ML estimates (not calculations):

We ran ML-hybrid DFT (HSE06) on NaCaCoH<sub>6</sub> in F-43m, #216 and found that its predicted band gap is 4.37 eV.

When Ba<sub>12</sub>TaNb<sub>2</sub>Te<sub>9</sub>O<sub>36</sub> in I4mm, #107 is calculated with ML-hybrid DFT (HSE06), the predicted band gap is 0.05 eV.

We ran ML-hybrid DFT (HSE06) on Ge<sub>2</sub>SO in Imm2, #44 and found that its predicted band gap is 1.69 eV.

We ran ML-hybrid DFT (HSE06) on KSr5GeSe5 in P2 and found that its predicted band gap is 1.57 eV.

We ran ML-hybrid DFT (HSE06) on Sr2LiCrBiO7 in P212121 and found that its predicted band gap is 2.86 eV.

When Na<sub>8</sub>Al<sub>2</sub>Cr<sub>6</sub>Si<sub>9</sub>Ge<sub>3</sub>O<sub>40</sub> in P1, #1 is calculated with ML-GW (G0W0@r2SCAN), the predicted band gap is 5.18 eV.

When Cs<sub>5</sub>YV<sub>2</sub>O<sub>8</sub>Te in P6<sub>3</sub>/mmc, #194 is calculated with ML-hybrid DFT (HSE06), the predicted band gap is 2.65 eV.

When InGaCu8Ag2Bi2 in Pmma is calculated with ML-hybrid DFT (HSE06), the predicted band gap is 0.00 eV.